These calculated values have been blurred a little, so none is exact.

The approximate PBE0 transition level above valence band (-2/-3) for a Ga–B defect pair (Ga<sub>Mg</sub>–B<sub>Mg</sub>) in MgO (Fm-3m) (remark: B_Mg–Ga_Mg(-2) has rearranged away from the named sites; B_Mg–Ga_Mg(-3) has rearranged away from the named sites; the host may rearrange around B_Mg–Ga_Mg(-3); some electrons of B_Mg–Ga_Mg(-3) may be the host's own) is 6.41 eV.
In the approximate PBE0 description of a F–Si defect pair (F<sub>i</sub>–Si<sub>Zr</sub>) in monoclinic ZrO<sub>2</sub> (P2<sub>1</sub>/c) (remark: Si_Zr–F_i(+1) can rearrange into a lower defect; Si_Zr–F_i can rearrange into a lower defect; the host may rearrange around Si_Zr–F_i(+1); the host may rearrange around Si_Zr–F_i(+2)), the transition level above valence band (+2/+1) is about 0.72 eV.
For the transition level above valence band (+3/+1) of As vacancy in zinc-blende GaAs (F-43m) (remark: v_As can rearrange into a lower defect), approximate DFT-r2SCAN yields -0.35 eV.
The approximate DFT-r2SCAN transition level above valence band (0/-1) for a H–vacancy defect pair (H<sub>i</sub>–v<sub>Ge</sub>) in quartz-type GeO<sub>2</sub> (remark: v_Ge–H_i can rearrange into a lower defect) is about 2.2 eV.
